Wherever a method is named below, the value is a machine-learned estimate of what it would give, not a calculation or measurement. Some random noise has been added.

Turning to Co(0001) on baddeleyite-type HfO2(111) with 12.3 atoms/nm² of N trapped beneath the film (remark: this method failed a lab check: a work of adhesion's change between two substrates), the surrogate r2SCAN+rVV10 interfacial work of separation amounts to about 0.2 J/m².
Estimated relaxed adhesion energy (work per area to split the interface, minimized over which surface keeps the impurity) for the Rh(111)/rock salt-type LiF(001) interface with C at an areal density of 3.5 nm^-2 (remark: this method failed a lab check: a work of adhesion's change between two substrates) (surrogate r2SCAN+rVV10): 0.5 J/m2.
For reference, the surrogate r2SCAN+rVV10 work of separation (relaxed separated slabs minus the joined interface, per unit area, with the impurity on its preferred side) for a film of Rh(111) on tetragonal zirconia-type HfO2(001) with an amount of Cr equivalent to 0.42 ML at the interface (remark: this method failed a lab check: a work of adhesion's change between two substrates) is 2.2 J/m².
If surrogate r2SCAN is used for an interface holding 0.92 ML of Cl between Pd(111) and ZrO2(001) (tetragonal zirconia structure) (remark: not checked against measurements), the resulting work of adhesion (energy per area to part the interface into relaxed surfaces, leaving the impurity where the energy is lower) is 0.2 J/m².
With exchange and correlation described by surrogate r2SCAN+rVV10, the relaxed work of adhesion for the interface between Ni(111) and corundum-type Al2O3(11-20) containing 7.0e14 H atoms per square centimetre (remark: this method failed a lab check: a work of adhesion's change between two substrates) is about 1.05 J/m2.
The surrogate r2SCAN work of adhesion (energy per area to part the interface into relaxed surfaces, leaving the impurity where the energy is lower) for the TiN(001)/C49-type TiSi2(111) interface with H at a dose of 4.4e14 cm^-2 (remark: not checked against measurements) is 0.66 J/m2.
Entry for Na(110) on CrB-type TaB(111) with 4.1e14 atoms/cm² of S where the two meet (remark: not checked against measurements): surrogate r2SCAN film-substrate work of separation (including relaxation, with the impurity remaining on the surface where it is more stable) = 0.92 J/m2.
The surrogate r2SCAN data give the relaxed separation work for the Ag(111)/Si-ended V3Si(111) (A15 structure) junction incorporating S at an areal density of 13.2 nm^-2 (remark: not checked against measurements) as 0.4 J/m².
Density functional theory with surrogate r2SCAN puts the separation energy per unit area (after relaxation, impurity kept on the side that minimizes the energy) for RuAl(110) on rutile-type IrO2(110) with 6.7 atoms/nm² of H trapped beneath the film (remark: not checked against measurements) at 1.6 J/m2.
